Rough figures, taken from calculations and perturbed at random.

For reference, the approximate HSE06+SOC valence-band edge of Si above that of Si0.53125Ge0.46875 for the silicon/Ge0.46875Si0.53125 interface (substrate: Si0.28125Ge0.71875(001)) is about -0.15 eV.
For Al0.375Ga0.625As/In0.3125Ga0.6875P on GaAs(001), the valence-band edge of Al0.375Ga0.625As above that of In0.3125Ga0.6875P expected from approximate HSE06+SOC is about 0.12 eV.
The approximate HSE06+SOC data give the valence-band edge of In0.1875Ga0.8125As0.875Sb0.125 above that of In0.25Ga0.75As for In0.1875Ga0.8125As0.875Sb0.125/In0.25Ga0.75As on AlP0.5625Sb0.4375(001) as about 0.38 eV.
Checked the approximate HSE06+SOC valence-band edge of Zn0.5Mg0.5S0.625Se0.375 above that of Zn0.75Cd0.25S0.375Se0.625 for the Zn0.5Mg0.5S0.625Se0.375/Zn0.75Cd0.25S0.375Se0.625 interface (substrate: GaAs(001)) and got about -0.6 eV.
Here the valence-band edge of In0.4375Ga0.5625As0.6875P0.3125 above that of In0.4375Ga0.5625As0.8125P0.1875 for the In0.4375Ga0.5625As0.6875P0.3125/In0.4375Ga0.5625As0.8125P0.1875 interface (substrate: InAs0.0625P0.9375(001)) is given by approximate HSE06+SOC as -0.12 eV.
The table lists the approximate dielectric-dependent hybrid+SOC valence-band edge of Sr0.5Pb0.5SnO3 above that of LaScO3 for the Pb0.5Sr0.5SnO3/lanthanum scandate interface (substrate: LaScO3(001)) as 0.30 eV.
We consider Cd0.9375Mg0.0625S0.5Te0.5/Hg0.125Mg0.875Se on GaSb(001), for which the approximate HSE06+SOC valence-band edge of Cd0.9375Mg0.0625S0.5Te0.5 above that of Hg0.125Mg0.875Se is 0.8 eV.
The short answer is that the approximate HSE06+SOC valence-band edge of Cd0.4375Mg0.5625S0.3125Se0.6875 above that of MgS0.1875Se0.8125 for the Cd0.4375Mg0.5625S0.3125Se0.6875/MgSe0.8125S0.1875 interface (substrate: InP(001)) is 0.3 eV.
System: the Na0.5K0.5TaO3/Ba0.5Ca0.5Zr0.25Ti0.75O3 interface (substrate: K0.5Na0.5TaO3(001)); functional: approximate dielectric-dependent hybrid+SOC; valence-band edge of K0.5Na0.5TaO3 above that of Ba0.5Ca0.5Zr0.25Ti0.75O3: -0.1 eV.
